At the ML-r2SCAN+rVV10 level, Bi₃Sc₄Se in Pm3̄m, No. 221 shows an E_f of -1.04 eV per atom.
At the ML-r²SCAN level, the (10-10) surface of Sc2MoO5 in P63/mmc shows a surface energy γ of 1.12 J/m².
According to ML-DD-RSH-CAM, nitrogen substituting for selenium (N_Se) in ZnCu₂SiSe₂S₂ in C2, No. 5 (remark: further charges may be stable) has a trap level Et − Ev (0/-) of 1.08 eV.
At the ML-r²SCAN level, TiNb2WO10 in P21/m shows a predicted band gap of 2.43 eV.
At the ML-r²SCAN level, a (0001)-oriented La₂O surface in P3̄m1, No. 164 shows a surface energy γ of 0.68 J/m².
According to ML-r2SCAN+rVV10 with HSE06 band edges, a vacancy on the germanium sublattice (V_Ge) in GeBi₄Se₇ in P2₁/m, No. 11 (in the growth that favours it most) (remark: further charges may be stable) has a formation energy (EF = Eg/2) of 0.60 eV.
According to ML-r²SCAN, the BiTa/SiO₂ interface (remark: a learned potential made the glass; this method failed a lab check) has a WF_eff of 4.10 eV.
At the ML-r2SCAN+U level, Fe₆Ti₂N₄O₂₁ in P4̄, No. 81 shows a predicted band gap of 1.03 eV.
According to ML-r²SCAN, Ga₂BeSiAs₄ in I4̄2m, No. 121 (at 300 K) has a lattice thermal conductivity κ_pure of isotopically pure material of 47 W/(m·K).
According to ML-r2SCAN+U+rVV10, CeNa₂RbBr₆ in P4mm, No. 99 has an average electron effective mass of 48 m_e.
At the ML-r²SCAN level, Fe₆₁B₁₉Si₁₄Nb₆ glass (remark: a learned potential made the glass) shows a ΔE_form of -0.07 eV per atom.
At the ML-r2SCAN+rVV10 with HSE06 band edges level, I4/mmm NbPd₃ (101) on a P6₃/mmc InSe (0001) substrate (remark: this method failed a lab check) shows a ΦBn of 0.52 eV.